Learned estimates of DFT results for materials that may not exist.

crystal & method & Schottky barrier to the conduction band [eV] \\
\hline
Mo(110) on LaPO4(010) (monazite structure) & ML-r2SCAN+rVV10 with HSE06 band edges & 3.1 \\
Pd(001) on rock salt-structured LiCl(110) & ML-r2SCAN+rVV10 with HSE06 band edges & 4.1 \\
Pd(111) on ilmenite-structured ZnTiO3(10−14) & ML-r2SCAN+rVV10 with HSE06 band edges & 1.9 \\
CuZn(110) on wurtzite-structured GaN(10−10) & ML-r2SCAN+rVV10 with HSE06 band edges & 1.5 \\